Machine-learning estimates, not calculations

We ran surrogate r2SCAN on the +1 state of the As_O–V_O complex in monoclinic ZrO2 and found that its migration barrier is 2.62 eV.